Ag(001)–fluorite-type CoSi2(110) interface by ML-r2SCAN+rVV10 (remark: this method failed a lab check) → work of interfacial separation per unit area 2.34 J/m2